Values estimated by a neural network (not simulated directly):

When the Au<sub>2</sub>Pt<sub>2</sub>NiCuGa<sub>2</sub> (0001) surface (P6<sub>3</sub>/mmc, No. 194) is calculated with an ML model of the study of adsorption in HSE06+D4 (starting from r2SCAN's structures), the H adsorption energy (HSE06+D4) is -0.03 eV. We ran ML-DFT-r2SCAN on LiCaGaAsS (R-3m) and found that its r2SCAN-BTE orientationally averaged lattice thermal conductivity at room temperature in the isotopically pure limit is 5.5 W/m-K. We ran ML-r2SCAN+rVV10 with HSE06 band edges on the Pmmn Cu<sub>3</sub>Sn(100)/I4/mmm Ba<sub>3</sub>In<sub>2</sub>O<sub>6</sub>(001) interface (remark: this method failed a lab check) and found that its n-type Schottky barrier height is -0.19 eV. We ran ML-DFT-r2SCAN on SnCu<sub>3</sub>Ba<sub>3</sub>Rb<sub>2</sub>O<sub>9</sub> (P2<sub>1</sub>/m, No. 11) and found that its predicted energy gap is 0.74 eV. When P-3m1 HfS<sub>2</sub>(0001) with a Fm-3m Co(111) overlayer is calculated with ML-r2SCAN+rVV10 (remark: this method failed a lab check), the work of separation is 1.11 J/m^2. We ran ML-r2SCAN+rVV10 with HSE06 band edges on a C<sub>Sb</sub> center in chalcopyrite MgGeSb<sub>2</sub> (at the allowed chemical potentials that minimize its formation energy) (remark: further charges may be stable) and found that its energy of defect formation with the Fermi level at the gap centre is 2.40 eV. We ran ML-r2SCAN+D3 on amorphous Ge16S70Sb14 (remark: a learned potential made the glass) and found that its predicted E<sub>g</sub> excluding tail states is 1.97 eV. We ran ML-DFT-r2SCAN on the TaSc<sub>2</sub>N<sub>3</sub> (103) surface (Immm, No. 71) and found that its workfunction is 2.17 eV. When VTiAgO<sub>5</sub> (Pnma, No. 62) is calculated with ML-r2SCAN+U, the predicted energy gap is 2.05 eV. We ran an ML model of a learned potential on amorphous Sc<sub>0.22</sub>Ge<sub>0.05</sub>Sb<sub>0.21</sub>Se<sub>0.39</sub>S<sub>0.13</sub> and found that its volumetric mass density is 4.58 g/cc. We ran ML-DFT-r2SCAN on Ho<sub>4</sub>Sr<sub>3</sub>O<sub>9</sub> (R32, No. 155) and found that its effective hole mass is 3.17 m_e. We ran ML-DFT-r2SCAN on ZnCuSe<sub>2</sub> (R3m, No. 160) and found that its predicted energy gap is 0.00 eV. We ran ML-DFT-r2SCAN on the SnGa<sub>6</sub> (110) surface (P4/nbm, No. 125) and found that its surface energy is 0.49 J/m^2. When In<sub>2</sub>Sc<sub>4</sub>Ca<sub>3</sub>Te<sub>12</sub> (P2<sub>1</sub>2<sub>1</sub>2<sub>1</sub>, No. 19) is calculated with ML-r2SCAN, over all directions, the m<sub>e</sub>* is 0.85 m_e. When AlSb (R-3m, No. 166) is calculated with ML-r2SCAN+rVV10, the effective hole mass is 0.43 m_e. We ran ML-r2SCAN+U on Ra<sub>2</sub>ZnP<sub>2</sub>O<sub>8</sub> (P-1, No. 2) and found that its bulk modulus is 57 GPa.